Machine-learning estimates, not calculations

According to estimated HSE06, N on O's site next to Sn on Zr's site in monoclinic ZrO2 has a binding energy at E_F = mid-gap of 0.3 eV.
According to ML-predicted HSE06, Ga at a site normally held by Si as a nearest neighbour of an extra O atom between lattice sites in β-Si3N4 has a binding energy of the pair in charge state -1 of 0.06 eV.
According to ML-predicted HSE06, a nearest-neighbor pair of carbon at a sulfur site and aluminum on the tungsten site in tungstenite (WS2) (space group P63/mmc) has a binding energy (positive if they attract) (between neutral defects) of 0.35 eV.
At the ML-HSE06 level, the Cu_i-Na_i pair in C (space group Fd-3m) shows a binding energy (positive if they attract) (Cu_i(-1) + Na_i(+1) → Cu_i–Na_i(0)) of 2.3 eV.
According to surrogate HSE06, Hf on Ga's site next to Si on Ga's site in zinc-blende GaAs has a reaction energy gain for Hf_Ga(+1) + Si_Ga(+1) → Hf_Ga–Si_Ga(+2) of -0.27 eV.
At the ML-HSE06 level, a Be_In substitution beside a Be_In substitution in cubic In2O3 shows a charge-conserving binding energy for Be_In(0) + Be_In(0) → Be_In–Be_In(0) of 0.96 eV.
According to estimated HSE06, the 1NN complex of a vacant O site with substitutional Ga on the Al site in rhombohedral LaAlO3 has a binding energy for Ga_Al(0) + v_O(0) → Ga_Al–v_O(0) of 0.74 eV.
At the ML-HSE06 level, a complex of tungsten on the hafnium site and tungsten in place of one hafnium atom in monoclinic HfO2 (space group P21/c) shows a reaction energy gain for W_Hf(0) + W_Hf(+1) → W_Hf–W_Hf(+1) of 0.27 eV.
According to ML-predicted HSE06, a complex of Ta at a site normally held by Al and a single N interstitial at nearest-neighbour separation in wurtzite AlN (space group P63mc) has an energy lowering upon pairing, Ta_Al(0) + N_i(-3) → Ta_Al–N_i(-3) of 1.9 eV.
According to ML-predicted HSE06, interstitial Cu in the first coordination shell of a single Ta atom replacing Be in wurtzite BeO (space group P63mc) has an energy lowering upon pairing, Ta_Be(0) + Cu_i(+1) → Ta_Be–Cu_i(+1) of 1.36 eV.
At the ML-estimated HSE06 level, Ga occupying one Hf site with La substituting for Hf as its nearest neighbour in Hf0.5Zr0.5O2 in hafnia's polar orthorhombic form, with Hf and Zr in alternate (001) planes shows a binding energy when E_F lies at the conduction band's bottom of -0.2 eV.
According to ML-estimated hybrid DFT (HSE06), interstitial H next to interstitial vanadium (V, which isn't a vacancy) in β-Ga2O3 (space group C2/m) has a binding energy E$_{b}$ (H$_{\mathrm{i}}^{•}$ + vanadium$_{\mathrm{i}}^{•••}$ → (H$_{\mathrm{i}}$-vanadium$_{\mathrm{i}}$)$^{••••}$, energy released on pairing) of -0.85 eV.
At the ML-predicted HSE06 level, As on Ti's site next to interstitial vanadium (V, which isn't a vacancy) in anatase TiO2 (space group I41/amd) shows a binding energy (positive if they attract) (As_Ti(-1) + vanadium_i(0) → As_Ti–vanadium_i(-1)) of 0.64 eV.
At the ML-predicted HSE06 level, a complex of substitutional B on the Si site and a single Hf atom replacing Si at nearest-neighbour separation in low quartz (SiO2) shows an equilibrium binding energy at the valence band's top of 0.59 eV.
At the ML-estimated HSE06 level, a nearest-neighbor pair of an extra, interstitial fluorine atom and boron in place of one silicon atom in 4H-SiC (space group P63mc) shows a fixed-charge binding energy for B_Si(-1) + F_i(-1) → B_Si–F_i(-2) of -0.52 eV.
According to ML-HSE06, the Se_S-Sn_Mo pair in molybdenite (MoS2) (space group P63/mmc) has an energy released by the reaction Se_S(0) + Sn_Mo(-1) → Se_S–Sn_Mo(-1) of -0.03 eV.